However they are worded, all statements below give machine-learned estimates of the named method's results, not calculations or measurements. Some random noise has been added.

For Al on Ge's site next to interstitial Mo in diamond-cubic Ge (Fd-3m), the ML-estimated HSE06 hybrid DFT binding energy (positive if they attract) (between neutral defects) is 1.2 eV.
The ML-estimated HSE06 hybrid DFT binding energy (positive if they attract) (between neutral defects) for a Mg–W defect pair (MgSi–WSi) in diamond cubic silicon (Fd-3m) is 1.3 eV.
The predicted complex binding energy (energy cost of separating the pair) for neutral pair from neutral constituents for W on Si's site next to interstitial W in diamond cubic Si (Fd-3m), using ML-estimated HSE06 hybrid DFT, is about 2.2 eV.
For the sequential binding energy (energy with which the preformed neutral cluster holds one further neutral interstitial) of a complex of one vacancy and four Al on adjoining lattice sites in Ge (germanium) after capturing the Li interstitial, ML-estimated HSE06 hybrid DFT yields 1.07 eV.
What does ML-estimated HSE06 hybrid DFT give for the total vacancy-dopant binding energy of a vacancy with three Be and one Sb on neighbouring lattice sites in α-Ge (remark: all defects neutral)? 3.9 eV.
For Ru on Si's site next to interstitial Sc in diamond cubic Si (Fd-3m), ML-estimated HSE06 hybrid DFT gives the association energy (positive if bound) for neutral defects as 2.0 eV.
Modelling B on Ge's site next to interstitial Ta in diamond-cubic Ge (Fd-3m) with ML-estimated HSE06 hybrid DFT, one finds that the binding energy of the complex (energy cost of separating the pair) for neutral defects is 1.3 eV.
